Machine-learning estimates for materials that may not exist (not calculations)

BaAl$_4$O$_7$ (C2/c, monoclinic)
functional: ML-r2SCAN meta-GGA
ionic permittivity: 6

EuAl2S4 (Cccm)
functional: ML-r2SCAN meta-GGA
ionic permittivity: 3.9

Sr$_4$Mg$_2$SbAs$_2$P (Cmc2$_1$, orthorhombic)
functional: ML-r2SCAN and r2SCAN+rVV10
ionic permittivity: 6

NiW$_2$O$_7$ (Pnna, orthorhombic)
functional: ML-r2SCAN+U and PBEsol+U
ionic permittivity: 14

BiSr$_2$SbO$_6$ (R3, rhombohedral)
functional: ML-r2SCAN meta-GGA
ionic permittivity: 18

Ba$_9$Mg$_2$ZnTe$_6$S$_9$ (P-1, triclinic)
functional: ML-r2SCAN and r2SCAN+rVV10
ionic permittivity: 8

LiCu$_2$FeAl$_2$O$_6$ (R-3m, rhombohedral)
functional: ML-r2SCAN+U and HSE06
ionic permittivity: 6

LiInCr4S8 (F-43m)
functional: ML-r2SCAN and PBEsol+U
ionic permittivity: 2.5

C$_6$H$_{12}$Li$_2$O$_{12}$Se$_2$ (P4$_2$/nnm, tetragonal)
functional: ML-r2SCAN and r2SCAN+rVV10
ionic permittivity: 2.4

Sc$_2$NiB$_4$O$_{10}$ (P2$_1$/c, monoclinic)
functional: ML-r2SCAN+U and HSE06
ionic permittivity: 7

CaI$_2$ (P-62m, hexagonal)
functional: ML-r2SCAN and r2SCAN+rVV10
ionic permittivity: 3.3

BaThN$_2$ (P6$_3$/mmc, hexagonal)
functional: ML-r2SCAN meta-GGA
ionic permittivity: 60

BaAuScSe3 (Cmcm)
functional: ML-r2SCAN and r2SCAN+rVV10
ionic permittivity: 14

Na$_3$AlO$_3$ (C2/m, monoclinic)
functional: ML-r2SCAN+U and HSE06
ionic permittivity: 4.2

Ba4La6Ta6Zn2O31 (Cc)
functional: ML-r2SCAN+U and HSE06
ionic permittivity: 27

Nb$_2$Fe$_2$SeS$_7$ (P42$_1$2, tetragonal)
functional: ML-r2SCAN and r2SCAN+rVV10
ionic permittivity: 3.2

SrAu$_2$SiSe$_4$ (C2/m, monoclinic)
functional: ML-r2SCAN and r2SCAN+rVV10
ionic permittivity: 7

YOBr (P4/nmm, tetragonal)
functional: ML-r2SCAN+rVV10 and HSE06
ionic permittivity: 8

Ca2ScGaS5 (Cmc21)
functional: ML-r2SCAN meta-GGA
ionic permittivity: 10

Cs$_8$Sr$_2$ZnHg$_2$Sb$_6$ (Cmc2$_1$, orthorhombic)
functional: ML-r2SCAN and r2SCAN+rVV10
ionic permittivity: 6

KDyO₂ (#166)
functional: ML-r2SCAN and r2SCAN+rVV10
ionic permittivity: 10

HgCN$_2$ (P2$_1$/c, monoclinic)
functional: ML-r2SCAN and r2SCAN+rVV10
ionic permittivity: 7

Ba$_6$Mg$_3$Fe$_2$Cu$_2$Se$_2$O$_8$ (P-1, triclinic)
functional: ML-r2SCAN and PBEsol+U
ionic permittivity: 11

Mo$_2$In$_2$O$_7$ (I4$_1$/amd, tetragonal)
functional: ML-r2SCAN+U and HSE06
ionic permittivity: 25

Sc2WO6 (P42/mnm)
functional: ML-r2SCAN meta-GGA
ionic permittivity: 29

Sm(SO$_4$)(ONa) (P2$_1$/c, monoclinic)
functional: ML-r2SCAN meta-GGA
ionic permittivity: 6

W$_2$Se$_3$S (P3m1, trigonal)
functional: ML-r2SCAN and r2SCAN+rVV10
ionic permittivity: 0.13

BaSe (Fm-3m)
functional: ML-r2SCAN and r2SCAN+rVV10
ionic permittivity: 7

CaInMo2O8 (I-4)
functional: ML-r2SCAN+U and HSE06
ionic permittivity: 14

hexagonal antiperovskite Ba$_3$BiN
functional: ML-r2SCAN meta-GGA
ionic permittivity: 24

Sb2TeSe2 (R-3m)
functional: ML-r2SCAN and r2SCAN+rVV10
ionic permittivity: 160

HgMgO$_2$ (R-3m, rhombohedral)
functional: ML-r2SCAN meta-GGA
ionic permittivity: 3.3